Crystal & Symmetry & Method & Remark & Predicted band gap [eV] \\
\hline
Cu5AlO4 & C2 & ML-r²SCANh & - & 1.55 \\
RbTa2SbO8 & P2/c & ML-r²SCAN+rVV10 & - & 3.96 \\
rhombohedral Zn3Al2SeS5 & #146 & ML-r²SCAN+rVV10 & - & 3.09 \\
monoclinic Dy2Tl & #5 & ML-DFT (LDA) & 4f levels left out & 0.00 \\